Machine-learning estimates for known or invented materials

- orthorhombic Cu$_4$Pt$_3$SiO$_{12}$ (space group Pmm2, no. 25): ML-r2SCAN+rVV10 energy offset of the next same-spin conduction band 0.03 eV
- orthorhombic CaGdF$_5$ (space group C222$_1$, no. 20): ML-r²SCAN energy offset of the next same-spin conduction band 0.00 eV
- monoclinic Rb$_2$LiNpSe$_4$ (space group P2/m, no. 10): ML-r2SCAN+rVV10 energy offset of the next same-spin conduction band 0.03 eV
- orthorhombic KYMnSe$_3$ (space group Cmcm, no. 63): ML-r2SCAN+rVV10 energy offset of the next same-spin conduction band 0.02 eV
- MgFeTi(AsO4)3 (space group R3c): ML-r2SCAN+U energy offset of the next same-spin conduction band 0.00 eV
- Sr9Co7O21 (space group P1): ML-r2SCAN+U energy offset of the next same-spin conduction band 0.02 eV
- MgNiO2 (space group C2/m): ML-r2SCAN+U energy offset of the next same-spin conduction band 0.10 eV
- triclinic Sc$_4$Co$_3$NbO$_{12}$ (space group P1, no. 1): ML-r2SCAN+U energy offset of the next same-spin conduction band 0.10 eV
- triclinic MnAl$_4$VMo$_2$O$_{12}$ (space group P$\bar{1}$, no. 2): ML-r2SCAN+U energy offset of the next same-spin conduction band 0.33 eV
- monoclinic EuLa$_2$F$_8$ (space group Cm, no. 8): ML-r²SCAN energy offset of the next same-spin conduction band 0.05 eV
- Rb2Au2NpS4 (space group C2/m): ML-r2SCAN+rVV10 energy offset of the next same-spin conduction band 0.09 eV
- Sm2Mo2O7 (space group Pnnm): ML-r2SCAN+U energy offset of the next same-spin conduction band 0.04 eV
- SrTi6V23O38 (space group Cc): ML-r2SCAN+U energy offset of the next same-spin conduction band 0.01 eV
- orthorhombic LiV$_3$SnP$_5$O$_{19}$ (space group Pnma, no. 62): ML-r2SCAN+U energy offset of the next same-spin conduction band 0.00 eV
- monoclinic AgNpCl$_6$ (space group C2/m, no. 12): ML-r2SCAN+rVV10 energy offset of the next same-spin conduction band 0.09 eV
- monoclinic NiFe$_2$Cl$_6$ (space group P2/m, no. 10): ML-r2SCAN+U+rVV10 energy offset of the next same-spin conduction band 0.03 eV